Surrogate-model predictions

Compound, Symmetry, System, Theory, Remark, Result
monoclinic HfO2, P21/c, Ni interstitial beside an Y atom occupying a Hf site, surrogate HSE06, shallow levels aren't counted, depth of the +2/+1 level below the CBM 4.38 eV
silicon, -, one I atom in place of a host Si atom with N occupying one Si site as its nearest neighbour, ML-predicted HSE06, -, pair binding energy (I_Si(+2) + N_Si(0) → I_Si–N_Si(+2)) 2.77 eV
corundum (Al2O3), -, F on O's site next to In on Al's site, ML-predicted HSE06, -, binding energy for all-neutral constituents 1.25 eV